According to an ML model of an optimally tuned hybrid with spin-orbit coupling, La2TbNb3O12 [P-4b2] (remark: 4f levels left out) has a predicted Eg of 5.27 eV. At the ML-HSE06 hybrid DFT level, Sr2ZrSiAg4Sb4 [I41md] shows a predicted Eg of 0.00 eV. According to ML-DD-r²SCANH, CdTi(PO4)2 [I4122] has a predicted Eg of 5.66 eV. At the ML-HSE06 hybrid DFT level, trifluorosulfonium tetrafluoroborate [P23] shows a predicted Eg of 7.84 eV. At the ML-HSE06 hybrid DFT level, Na5OBr2Cl [Immm] shows a predicted Eg of 3.44 eV. At the ML-HSE06 hybrid DFT level, MnV(AuO4)2F2 [P-1] shows a predicted Eg of 2.17 eV. According to an ML model of an optimally tuned hybrid with spin-orbit coupling, MgMn4S5 [I4/mmm] has a predicted Eg of 3.01 eV. At the ML-HSE06 hybrid DFT level, Na2ThCo4H14 [P6/mmm] shows a predicted Eg of 0.00 eV. At the ML-HSE06 hybrid DFT level, NaU(SO4)2·H2O [P3221] shows a predicted Eg of 3.69 eV. According to ML-HSE06 hybrid DFT, Mn16H12CdN6O4 [C2/c] has a predicted Eg of 1.67 eV. At the ML-HSE06 hybrid DFT level, AcZr4N6 [P21/m] shows a predicted Eg of 0.00 eV. According to ML-HSE06 hybrid DFT, CsSnSeS2 [P-1] has a predicted Eg of 2.29 eV. At the ML-HSE06 hybrid DFT level, Na2BiInBr6 [P1] shows a predicted Eg of 2.59 eV. According to ML-DD-r²SCANH with spin-orbit coupling, RbAg2Pd2BrO4 [P21/m] has a predicted Eg of 2.01 eV. At the ML-HSE06 hybrid DFT level, K2MgSnGe30Se13 [P-1] shows a predicted Eg of 0.74 eV. At the ML-HSE06 hybrid DFT level, potassium monoxide [R-3m] shows a predicted Eg of 2.91 eV.